Output of a DFT surrogate (not first-principles results)

When Ag6ZnSr (P-1) is calculated with ML-r2SCAN, the estimated E_gap is 0.00 eV.
When Eu2 O8 Si1 W1 (I4̄) is calculated with ML-r2SCAN, the estimated E_gap is 0.32 eV.
When Ga3 Ru1 V12 (Pmmm) is calculated with ML-r2SCAN, the estimated E_gap is 0.00 eV.
We ran ML-r2SCAN+U on Ce1 Cl6 Na1 Rb1 (P6̄2m) and found that its estimated E_gap is 1.77 eV.